- tricalcium aluminate in R3̄m: ML-r²SCAN electronic permittivity by r2SCAN 3.11
- Y2Fe2HCSe in Pmmm: ML-r²SCAN estimated band gap 0.00 eV